Estimates, from a fitted model

# ML-estimated lattice constant c [Å]; ML-estimated volume per atom [Å³/atom]
AuLi3O2 (P4_2/mnm, No. 136): 5.3 11.6
HgRb2Se4Sn (I-42m, No. 121): 7.2 30
As5V12 (R3, No. 146): 4.96 13.9
Ca2Cu3O2S2 (I4/mmm, No. 139): 17.1 14.6
Mn3Nd4O8 (I4/mmm, No. 139): 10.5 13.7
GeOsYb (P4/nmm, No. 129): 5.6 18.2
Ba16.99Pb0.01Er16Zn8Zr4O57 (I4/m, No. 87): 8.1 15.0
O4ReSi (I4_1/a, No. 88): 6.6 9.9
SrCo1.96Ni0.04As2 (I4/mmm, No. 139): 12.3 18.3
Fe0.2Pd0.8 (P4/mmm, No. 123): 5.2 14.3
Ba3NaNb2O9 (P6_3/mmc, No. 194): 11.4 14.7
AuPRuO (P4/nmm): 9.8 14.7
Ge2H6Se (P4_32_12, No. 96): 7.3 15.2
IrLa6Mn13 (I4/mcm, No. 140): 7.6 19.9
Ti0.918Ir1.042Ta0.0392Se0.0008 (P4/mmm, No. 123): 6.6 15.0
AlCu3 (P4/mbm): 4.31 12.4
LaGe4 (I4/mmm): 11.5 21
Pd2SnTm2 (P4/mbm, No. 127): 3.46 21
Ba3CdMnO6 (R-3c, No. 167): 12.1 15.8
Cd3K2P4Si (I4/mmm, No. 139): 12.6 24
GaCu (R-3m): 10.2 14.1
Ca2AsB0.2C0.8 (P6_3/mmc, No. 194): 11.8 23
Hf2In (P6_3/mmc, No. 194): 6.5 22
Nd2GaCrO6 (R-3c): 13.7 11.5